# Neural-network predictions for materials that may not exist (not first-principles results)

When crystalline IrMo/a-Al2O3 is calculated with ML-r²SCAN (remark: a learned potential made the glass; this method failed a lab check), the effective work function is 4.77 eV.